Estimates, from a fitted model

# ML-estimated fundamental gap [eV]; ML-estimated shear modulus [GPa]; ML-estimated Debye temperature [K]
RbLa3SiO7: 5.5 45.6 370
Ta3As2O9: 2.9 55 366
MgNi2O3: 3.8 96 662
SrNbClO2: 1.4 47.9 344
KGe5AlO12: 4.9 38.3 437
Sr0.1Ca0.9CuO2: 1.5 64 461
KFeBr4: 2.2 5.3 128
Cu0.05K0.95AlO2: 4.4 34.7 473
Lu2Sr3O6: 5.2 57 358
CsKSb8Se13: 1.2 12.1 160
RbMnH4I3O2: 4.1 7.5 154
CuMoO3: 0.78 47.4 405
Fe0.94Ba0.06S4V2: 0.43 45.0 373
MgSn0.97Si0.03AsP: 1.6 25.8 298
GaSb0.88Bi0.12: 0.40 31.4 254
Nb1.4Sb0.6Cd3O8: 3.5 48.3 369
MnSn0.16Ge1.84Te4: 0.65 18.0 181
AgBaO6Sc3: 3.8 63 433
Sn0.28Te0.2Pb0.8Se0.72: 0.15 23.4 176
triclinic SbScS4 (P-1): 1.7 19.3 259
Ni0.92Nb0.08O: 3.5 84 580
Pr3NbO7: 3.6 67 415
La4InBiS9: 1.8 28.4 263
KLiRuO3: 0.60 24.9 335